Q: What does ML-r²SCAN+rVV10 with HSE06 band edges give for Ti3Al (10-10) (P63/mmc) on a LaCuO2 (01-12) (R-3m) substrate, lattice match 2 (remark: this method failed a lab check)?
A: The electron barrier is 1.12 eV.

Q: What does ML-HSE06 + spin-orbit coupling give for the AlAsSb (Sb content 50%)/InAlP (In content 37.5%) interface, strained to InAs0.4375P0.5625 (001) (remark: this method failed a lab check)?
A: The hole barrier from the first layer into the second is 0.42 eV.

Q: What does ML-r²SCAN with HSE06 band edges give for a film of Ni2In on O-terminated diamond (001) (remark: this method failed a lab check)?
A: The electron barrier is 3.17 eV.

Task: estimate the ML-r2SCAN result for Ca3Tm8IrO16 (space group Cm, monoclinic).
Answer: energy of formation -3.51 eV per atom